Machine-learning estimates, not calculations

formula, method, remark, interfacial work of separation [J/m²]
Im-3m Mo(110) on F-43m GaP(111)A, ML-r²SCAN+rVV10, this method failed a lab check: work of separation, 2.7